Learned estimates of DFT results for real and hypothetical materials (not calculations):

We ran ML-r2SCAN+rVV10 on the Fd$\bar{3}$m Lu$_{2}$Sn$_{2}$O$_{7}$(110)/Fm$\bar{3}$m BaF$_{2}$(110) interface (remark: this method failed a lab check) and found that its work of separation is 0.78 J/m².